Crystal	Space group	Case	Method	Result
orthorhombic Al₄P₂Te₃	#44	temperature: 300	ML-r2SCAN+rVV10	average lattice thermal conductivity κL at 300 K without isotope scattering (Boltzmann transport equation, r2SCAN) 10.3 W/mK
trigonal Be₂RbKSb₂	#156	absolute temperature 300 K	ML-r2SCAN+rVV10	kL (no isotope scattering) 5.7 W/mK
rhombohedral SnCa₃N₃	#148	-	ML-DFT (r2SCAN)	average lattice thermal conductivity κL at 300 K without isotope scattering (Boltzmann transport equation, r2SCAN) 4.4 W/mK
monoclinic VSe₂I₂	#12	-	ML-r2SCAN+rVV10	average lattice thermal conductivity κL at 300 K without isotope scattering (Boltzmann transport equation, r2SCAN) 2.41 W/mK
tetragonal In₂GeS	#122	absolute temperature 300 K	ML-DFT (r2SCAN)	kL (no isotope scattering) 8.1 W/mK
monoclinic AlTaO₉Cr₂	#8	absolute temperature 300 K	ML-r2SCAN+U	kL (no isotope scattering) 4.0 W/mK
monoclinic LiPtS₂O₈	#12	absolute temperature 300 K	ML-DFT (r2SCAN)	kL (no isotope scattering) 2.44 W/mK
Li2GaInSe4	I-4	-	ML-DFT (r2SCAN)	average lattice thermal conductivity κL at 300 K without isotope scattering (Boltzmann transport equation, r2SCAN) 7.1 W/mK
monoclinic W₄V₂O₁₇	#10	-	ML-DFT (r2SCAN)	average lattice thermal conductivity κL at 300 K without isotope scattering (Boltzmann transport equation, r2SCAN) 4.4 W/mK
ZnCo2BiO6	Pcca	at 300 K	ML-r2SCAN+U	kL (no isotope scattering) 5.0 W/mK
orthorhombic W₃Hf₄Ba₃Se₁₄S₆	#62	absolute temperature 300 K	ML-r2SCAN+rVV10	kL (no isotope scattering) 0.98 W/mK
orthorhombic Cr₂SrP₂Se₇	#63	absolute temperature 300 K	ML-DFT (r2SCAN)	kL (no isotope scattering) 0.97 W/mK
CaBe3As8C4	R-3	temperature: 300	ML-DFT (r2SCAN)	average lattice thermal conductivity κL at 300 K without isotope scattering (Boltzmann transport equation, r2SCAN) 6.0 W/mK
tetragonal WSc₂O₆	#136	absolute temperature 300 K	ML-DFT (r2SCAN)	kL (no isotope scattering) 9.9 W/mK
monoclinic ScGeSe	#14	temperature: 300	ML-r2SCAN+rVV10	average lattice thermal conductivity κL at 300 K without isotope scattering (Boltzmann transport equation, r2SCAN) 6.6 W/mK
tetragonal ordered Na₀.₈Li₀.₂F	#87	-	ML-DFT (r2SCAN)	average lattice thermal conductivity κL at 300 K without isotope scattering (Boltzmann transport equation, r2SCAN) 3.6 W/mK
rhombohedral BaSnIn₂O₆	#148	absolute temperature 300 K	ML-DFT (r2SCAN)	kL (no isotope scattering) 6.1 W/mK
HgZnSe2	P3m1	-	ML-DFT (r2SCAN)	average lattice thermal conductivity κL at 300 K without isotope scattering (Boltzmann transport equation, r2SCAN) 1.45 W/mK
orthorhombic ZnGe₂O₅	#55	-	ML-DFT (r2SCAN)	average lattice thermal conductivity κL at 300 K without isotope scattering (Boltzmann transport equation, r2SCAN) 5.9 W/mK
orthorhombic Zn₅Na₂As₄	#63	-	ML-r2SCAN+rVV10	average lattice thermal conductivity κL at 300 K without isotope scattering (Boltzmann transport equation, r2SCAN) 1.36 W/mK
tetragonal Be₈BaAs₂P₄	#119	-	ML-DFT (r2SCAN)	average lattice thermal conductivity κL at 300 K without isotope scattering (Boltzmann transport equation, r2SCAN) 7.5 W/mK
tetragonal CoSr₂Te₂O₇	#113	absolute temperature 300 K	ML-r2SCAN+U	kL (no isotope scattering) 0.93 W/mK
LiBe2GaSe4	Pc	-	ML-r2SCAN+rVV10	average lattice thermal conductivity κL at 300 K without isotope scattering (Boltzmann transport equation, r2SCAN) 16.2 W/mK
BaPTe3	P21/c	-	ML-DFT (r2SCAN)	average lattice thermal conductivity κL at 300 K without isotope scattering (Boltzmann transport equation, r2SCAN) 0.54 W/mK